Machine-learning estimates for real and hypothetical materials (not calculations):

Calculations on C15H15F3O in P21 with ML-r2SCAN+rVV10 yield an elastic modulus c11 of 16 GPa.
With ML-DFT-r2SCAN, we obtain for Ca2Zn3Au in Cm, monoclinic an elastic modulus c11 of 85 GPa.
Calculations on Ag3Te11Ir3S3 in P-6, hexagonal with ML-DFT-r2SCAN yield an elastic modulus c11 of 85 GPa.
With ML-DFT-r2SCAN, we obtain for Mg2AuZn3 in C2/m, monoclinic an elastic modulus c11 of 126 GPa.
Calculations on Ba4YCu5 in P4/mmm, tetragonal with ML-DFT-r2SCAN yield an elastic modulus c11 of 55 GPa.
Calculations on Ba2Pd6AuP in C2/m, monoclinic with ML-DFT-r2SCAN yield an elastic modulus c11 of 132 GPa.
Calculations on Ba2Pd4SeIn3 in R3m, rhombohedral with ML-DFT-r2SCAN yield an elastic modulus c11 of 86 GPa.
Calculations on Y2Ag2Ni3 in C2/m, monoclinic with ML-DFT-r2SCAN yield an elastic modulus c11 of 149 GPa.
Calculations on Cd2TeSe in P-1 with ML-r2SCAN+rVV10 yield an elastic modulus c11 of 65 GPa.
With ML-r2SCAN+rVV10, we obtain for Ga2Si5O13 in C2/c, monoclinic an elastic modulus c11 of 130 GPa.
Calculations on Ba3Zn4Si4 in Immm, orthorhombic with ML-DFT-r2SCAN yield an elastic modulus c11 of 111 GPa.
With ML-DFT-r2SCAN, we obtain for Zr2CrY3 in R-3m, rhombohedral an elastic modulus c11 of 105 GPa.
With ML-DFT-r2SCAN, we obtain for InSiO2N in C2/c, monoclinic an elastic modulus c11 of 262 GPa.
With ML-DFT-r2SCAN, we obtain for Sr2In2Pd4Pt3 in R3m, rhombohedral an elastic modulus c11 of 163 GPa.
With ML-DFT-r2SCAN, we obtain for Ti2PtAu3 in Cmmm an elastic modulus c11 of 225 GPa.
With ML-DFT-r2SCAN, we obtain for Ba2PuTiIn2O7 in Pbam an elastic modulus c11 of 128 GPa.
With ML-DFT-r2SCAN, we obtain for Zr9Sc3Bi2As in Imma an elastic modulus c11 of 149 GPa.
With ML-DFT-r2SCAN, we obtain for Mg2AgSn6 in P-3m1, trigonal an elastic modulus c11 of 62 GPa.
With ML-DFT-r2SCAN, we obtain for RbCaFe2Sb4Pd2 in P4/mmm, tetragonal an elastic modulus c11 of 92 GPa.
Calculations on BiIn2AlSe6 in P2_1/m, monoclinic with ML-r2SCAN+rVV10 yield an elastic modulus c11 of 51 GPa.
Calculations on Ca3Rh7As2 in R-3m with ML-DFT-r2SCAN yield an elastic modulus c11 of 207 GPa.
Calculations on K4Al2Zn3PIr2 in Fdd2 with ML-DFT-r2SCAN yield an elastic modulus c11 of 68 GPa.
With ML-r2SCAN+rVV10, we obtain for CaMn2SbO in Amm2, orthorhombic an elastic modulus c11 of 124 GPa.
With ML-DFT-r2SCAN, we obtain for BaCo2V8 in P4/mcc, tetragonal an elastic modulus c11 of 176 GPa.